Surrogate-model predictions for known or invented materials (not simulated directly)

With ML-r2SCAN+U, we obtain for CaFe4O8 (C2/m) a minimum lattice thermal conductivity κ$_{min}$ of 1.35 W/mK.
Calculations on InGaScAs3 (Imm2) with ML-r2SCAN+rVV10 yield a minimum lattice thermal conductivity κ$_{min}$ of 0.676 W/mK.
Calculations on Mg$_{2}$RhAl$_{3}$ (R$\bar{3}$m) with ML-r²SCAN (remark: probably metallic, and in good metals electrons carry most of the heat) yield a minimum lattice thermal conductivity κ$_{min}$ of 1.31 W/mK.
With ML-r²SCAN, we obtain for Hf$_{4}$GePN$_{2}$ (P$\bar{6}$m2) (remark: probably metallic, and in good metals electrons carry most of the heat) a minimum lattice thermal conductivity κ$_{min}$ of 1.03 W/mK.